Formula & Space group & System & Functional & Remark & Transition level above valence band (+1/0) [eV] \\
\hline
CdGeAs$_2$ & No. 122 & antimony incorporated on the germanium sublattice & ML-HSE06 & further charges may be stable & 0.52 \\
double perovskite Ba$_2$TmNbO$_6$ & - & lanthanum incorporated on the barium sublattice & ML-r²SCAN with HSE06 band edges & further charges may be stable; 4f levels left out & 4.10 \\